Surrogate-model predictions

Task: estimate the ML-r2SCAN+rVV10 result for Pm-3m ScPt3(111) on Pmc21 InGaN2(010) [wurtzite (10-10)] (remark: this method failed a lab check: work of separation).
Answer: work of separation 2.58 J/m²

Task: estimate the ML-r2SCAN+rVV10 result for P63/mmc Ta3AlC2(0001) on Fm-3m CaF2(110) (remark: this method failed a lab check: work of separation).
Answer: work of separation 0.79 J/m²

Task: estimate the ML-r2SCAN+rVV10 result for a ScAuSn (110)/potassium oxide (110) stack.
Answer: work of separation 2.09 J/m²

Q: What does ML-r2SCAN+rVV10 give for Fm-3m NiSi2(111) on P63/mmc AlTi4N3(0001)?
A: The work of separation is 4.11 J/m².

Task: estimate the ML-r2SCAN+rVV10 result for a film of tantalum (110) on titanium disilicide (111) (C54 type) (remark: this method has passed no lab check, and failed one on pairs that react).
Answer: work of separation 4.04 J/m²

Task: estimate the ML-r2SCAN+rVV10 result for a sodium chloride (100)/CaZn2P2 (10-11) stack.
Answer: work of separation 0.48 J/m²

Q: What does ML-r2SCAN+rVV10 give for P63/mmc Ti3AlC2(0001) on Pm-3m CoGa(110)?
A: The work of separation is 4.36 J/m².

Q: What does ML-r2SCAN+rVV10 give for a TaRu (101)/zinc fluoride (100) stack (remark: this method failed a lab check: work of separation)?
A: The work of separation is 2.39 J/m².

Q: What does ML-r2SCAN+rVV10 give for C2/m CuAl(10-1) on Pm-3m SrHg(100)?
A: The work of separation is 2.09 J/m².

Q: What does ML-r2SCAN+rVV10 give for Pbcn W2C(101) on P6/mmm ThNi2(0001)?
A: The work of separation is 4.73 J/m².

Task: estimate the ML-r2SCAN+rVV10 result for a thallium fluoride (100)/zinc oxide (11-20) stack.
Answer: work of separation 0.55 J/m²

Task: estimate the ML-r2SCAN+rVV10 result for Fm-3m Pb(111) on Pbca PdSe2(001) (remark: this method failed a lab check: work of separation).
Answer: work of separation 0.7 J/m²

Q: What does ML-r2SCAN+rVV10 give for a calcium metaniobate (100)/InGaN2 (100) [wurtzite (11-20)] stack?
A: The work of separation is 1.11 J/m².

Q: What does ML-r2SCAN+rVV10 give for a thallium hexachloroplatinate (100)/HgCdO2 (11-1) stack?
A: The work of separation is 0.43 J/m².

Q: What does ML-r2SCAN+rVV10 give for a titanium aluminide (110)/tantalum carbide (100) stack?
A: The work of separation is 2.5 J/m².

Q: What does ML-r2SCAN+rVV10 give for a nickel (111)/MgAl2C2 (0001) stack (remark: this method failed a lab check: work of separation)?
A: The work of separation is 2.38 J/m².

Task: estimate the ML-r2SCAN+rVV10 result for a sodium magnesium fluoride (101)/potassium bromide (100) stack.
Answer: work of separation 0.35 J/m²

Q: What does ML-r2SCAN+rVV10 give for a KErS2 (0001)/samarium oxysulfide (0001) stack?
A: The work of separation is 0.26 J/m².

Q: What does ML-r2SCAN+rVV10 give for an AgScO2 (01-12)/potassium magnesium fluoride (100) stack?
A: The work of separation is 0.72 J/m².

Q: What does ML-r2SCAN+rVV10 give for P63/mmc Ti2GaC(10-10) on P42/mnm ZnF2(110) (remark: this method failed a lab check: work of separation)?
A: The work of separation is 1.37 J/m².

Q: What does ML-r2SCAN+rVV10 give for a titanium nitride (100)/YNiSb (100) stack (remark: this method failed a lab check: work of separation)?
A: The work of separation is 1.52 J/m².

Q: What does ML-r2SCAN+rVV10 give for a gold (110)/trititanium aluminide (20-21) stack?
A: The work of separation is 3.78 J/m².

Q: What does ML-r2SCAN+rVV10 give for a film of beryllium (0001) on B-terminated CuAl2-type ditantalum boride (001) (remark: this method has passed no lab check, and failed one on pairs that react)?
A: The work of separation is 3.86 J/m².

Task: estimate the ML-r2SCAN+rVV10 result for a zinc orthostannate (101) [spinel (111)]/GST (0001) stack.
Answer: work of separation 0.45 J/m²